Task: estimate the ML-DFT-r2SCAN result for NbGaCa₂O₆ in #12 (for T = 300 K).
Answer: lattice thermal conductivity without isotope scattering 5.1 W/mK

Task: estimate the ML-r²SCAN+rVV10 result for C₁₇H₂₀N₂Se in #1.
Answer: average electron effective mass 5.4 m_e

Q: What does ML-DFT-r2SCAN give for a dilute Ge solute in Hf in Im-3m?
A: The dissolution energy from the elemental solute is -0.67 eV.

Task: estimate the ML-DFT-r2SCAN result for the (001) facet of BaPd₂F₄ in #15.
Answer: ionisation energy 5.04 eV